compound  theory  remark  material density [g/cm³]
amorphous Hf₁₇.₂Al₁₄.₆Bi₄.₈O₆₃.₄  ML-r2SCAN+rVV10  a learned potential made the glass  7.39
amorphous Zn44In43Zr13 oxide  ML-r2SCAN+rVV10  a learned potential made the glass  6.19
amorphous germanium-selenium-sulfur (36 at.% Ge, 26 at.% Se and 38 at.% S)  ML-r2SCAN+rVV10  a learned potential made the glass  3.47
amorphous Ni79Lu21 oxide  ML-r2SCAN+rVV10  a learned potential made the glass  7.10
amorphous Hf₂₆.₂Ta₆.₁O₆₇.₇  ML-r2SCAN+rVV10  a learned potential made the glass  9.24
amorphous germanium-arsenic-tellurium-selenium (27 at.% Ge, 7 at.% As, 37 at.% Te and 29 at.% Se)  ML-r2SCAN+rVV10  a learned potential made the glass  4.90
Ta2O5-doped TiO2 glass (13.6 mol% Ta2O5)  ML-r2SCAN+rVV10  a learned potential made the glass  5.10
amorphous Nb₁₇.₅Al₇.₉Si₆.₃O₆₈.₃  ML-r2SCAN+rVV10  a learned potential made the glass  3.63